Estimated by a model fitted to DFT

rhombohedral Pt3Te4(0001) on an orthorhombic ZrTe5(010) substrate by ML-r²SCAN+rVV10 => work of separation 0.28 J m-2
Fm-3m Cu(110) on F-43m InP(110) by ML-r²SCAN+rVV10 (remark: this method failed a lab check: work of separation) => work of separation 1.77 J m-2
face-centered cubic Pd(110) on a hexagonal Nb3S4(10-10) substrate by ML-r²SCAN+rVV10 => work of separation 2.34 J m-2
I4/mmm NbGa3(101) on P3121 GeO2(10-10) by ML-r²SCAN+rVV10 (remark: this method failed a lab check: work of separation) => work of separation 2.47 J m-2
CuAu(101) on Ti-ended CaTiO3(010) (orthorhombic perovskite structure) by ML-r²SCAN+rVV10 (remark: this method failed a lab check: a work of adhesion's change between two substrates) => work of separation 0.92 J m-2
hexagonal MoSe2(0001) on a cubic ZrOS(110) substrate by ML-r²SCAN+rVV10 => work of separation 0.29 J m-2
pyrite CuS2(100) on a cubic ScSe(100) substrate by ML-r²SCAN+rVV10 => work of separation 1.98 J m-2
tetragonal MnGa(001) on a hexagonal Sm(0001) substrate by ML-r²SCAN+rVV10 => work of separation 2.7 J m-2
hexagonal BaAgSb(10-10) on a cubic CdTe(110) substrate by ML-r²SCAN+rVV10 => work of separation 0.67 J m-2
cubic Rb2S(111) on a cubic SrF2(111) substrate by ML-r²SCAN+rVV10 => work of separation 0.18 J m-2
bct In(001) on a body-centered cubic V(110) substrate by ML-r²SCAN+rVV10 => work of separation 2.64 J m-2
body-centered cubic Mo(111) on a cubic MgPd(110) substrate by ML-r²SCAN+rVV10 => work of separation 2.94 J m-2